Surrogate-model predictions

With ML-estimated r²SCAN+rVV10, we obtain for a film of Nd (0001) [P63/mmc] on Ga2O3 (01-12) [R-3c] (remark: this method failed a lab check: work of separation) a work of separation of 2.4 J m-2. Calculations on P-3m1 Co2AlSi2(11-20) on Fm-3m NaF(100) with ML-estimated r²SCAN+rVV10 (remark: this method failed a lab check: work of separation) yield a work of separation of 0.4 J m-2. With ML-estimated r²SCAN+rVV10, we obtain for Al-terminated V2AlC (0001) with an AgMg (110) overlayer (remark: this method has passed no lab check, and failed one on pairs that react) a work of separation of 2.4 J m-2. With ML-estimated r²SCAN+rVV10, we obtain for Fm-3m Cu(100) on P-4m2 HgCdTe2(001) [zincblende (100)] (remark: this method failed a lab check: work of separation) a work of separation of 1.2 J m-2. With ML-estimated r²SCAN+rVV10, we obtain for a film of GeO2 (10-11) [P3121] on HfO2 (110) [Fm-3m] a work of separation of 2.2 J m-2. With ML-estimated r²SCAN+rVV10, we obtain for a film of SmRh (100) [Pm-3m] on YP (100) [Fm-3m] a work of separation of 2.4 J m-2. With ML-estimated r²SCAN+rVV10, we obtain for a film of HoTe (100) [Fm-3m] on YGe (001) [Cmcm] a work of separation of 1.1 J m-2. Calculations on a film of Sb (0001) [R-3m] on BaSe3 (100) [P-421m] with ML-estimated r²SCAN+rVV10 (remark: this method failed a lab check: work of separation) yield a work of separation of 0.4 J m-2. With ML-estimated r²SCAN+rVV10, we obtain for a film of Mo (110) [Im-3m] on CuAu (001) [P4/mmm] a work of separation of 4.2 J m-2. Calculations on Pm-3m Cu3Au(110) on P-31m BaSb2O6(10-11) with ML-estimated r²SCAN+rVV10 (remark: this method failed a lab check: work of separation) yield a work of separation of 1.4 J m-2. With ML-estimated r²SCAN+rVV10, we obtain for a film of ZrSiS (001) [P4/nmm] on CoGe (100) [C2/m] a work of separation of 1 J m-2. Calculations on Cu(001) on Ti-ended Ti3AlC2(0001) (312 MAX structure) with ML-estimated r²SCAN+rVV10 (remark: this method has passed no lab check, and failed one on pairs that react) yield a work of separation of 4.3 J m-2. Calculations on a film of NbGe2 (10-10) [P6222] on MgAu (100) [Pm-3m] with ML-estimated r²SCAN+rVV10 yield a work of separation of 2.2 J m-2. With ML-estimated r²SCAN+rVV10, we obtain for a film of Nb5Se4 (100) [I4/m] on AuZn (110) [Pm-3m] a work of separation of 0.7 J m-2. Calculations on a film of GaS (0001) [P63/mmc] on TlSbTe2 (11-20) [R-3m] with ML-estimated r²SCAN+rVV10 yield a work of separation of 0.2 J m-2. Calculations on Ni2B (112) with a Nb (110) overlayer with ML-estimated r²SCAN+rVV10 (remark: this method has passed no lab check, and failed one on pairs that react) yield a work of separation of 4.7 J m-2. Calculations on a film of Cr5B3 (101) [I4/mcm] on YbIn (110) [Pm-3m] with ML-estimated r²SCAN+rVV10 yield a work of separation of 3.3 J m-2. Calculations on LaOBr (001) with a Li (110) overlayer with ML-estimated r²SCAN+rVV10 (remark: this method failed a lab check: a work of adhesion's change between two substrates) yield a work of separation of 0.4 J m-2. Calculations on Pm-3n Cr3Si(110) on P63/mmc V2GaC(10-10) with ML-estimated r²SCAN+rVV10 yield a work of separation of 3.4 J m-2. With ML-estimated r²SCAN+rVV10, we obtain for P4/nmm HfSiS(001) on P4/nmm BaHCl(001) (remark: this method failed a lab check: work of separation) a work of separation of 0.3 J m-2. With ML-estimated r²SCAN+rVV10, we obtain for I4/mmm Pa(110) on Fm-3m ScSb(100) a work of separation of 2 J m-2. With ML-estimated r²SCAN+rVV10, we obtain for Im-3m Ta(100) on F-43m YNiSb(110) (remark: this method failed a lab check: work of separation) a work of separation of 2.8 J m-2. Calculations on a film of HfO2 (210) [Pca21] on CdP2 (110) [Pna21] with ML-estimated r²SCAN+rVV10 yield a work of separation of 1 J m-2. With ML-estimated r²SCAN+rVV10, we obtain for a film of Hf (10-10) [P63/mmc] on Ag2SO4 (111) [Fddd] (remark: this method failed a lab check: work of separation) a work of separation of 3.1 J m-2. Calculations on a film of FeAl3Si2 (110) [Pbcn] on KLaTe2 (0001) [R-3m] with ML-estimated r²SCAN+rVV10 (remark: this method failed a lab check: work of separation) yield a work of separation of 0.3 J m-2. With ML-estimated r²SCAN+rVV10, we obtain for a film of Ni (111) [Fm-3m] on ZrPtGe (100) [Pnma] a work of separation of 4.1 J m-2. With ML-estimated r²SCAN+rVV10, we obtain for a film of Ti3B4 (001) [Immm] on WB (112) [I41/amd] a work of separation of 4.7 J m-2. Calculations on P42/mnm RuO2(110) on P42/mmc PtS(101) with ML-estimated r²SCAN+rVV10 (remark: this method failed a lab check: work of separation) yield a work of separation of 1.2 J m-2. Calculations on a film of WN (10-12) [P-6m2] on PdSe2 (001) [Pbca] with ML-estimated r²SCAN+rVV10 (remark: this method failed a lab check: work of separation) yield a work of separation of 2.8 J m-2. Calculations on a film of Cu3Au (110) [Pm-3m] on ErMg (111) [Pm-3m] with ML-estimated r²SCAN+rVV10 yield a work of separation of 3.2 J m-2. With ML-estimated r²SCAN+rVV10, we obtain for a film of SrTa2O6 (100) [Pnma] on KF (100) [Fm-3m] a work of separation of 0.6 J m-2. Calculations on a film of Zr (0001) [P63/mmc] on Ge2As2Te5 (0001) [P-3m1] with ML-estimated r²SCAN+rVV10 (remark: this method failed a lab check: work of separation) yield a work of separation of 2.2 J m-2.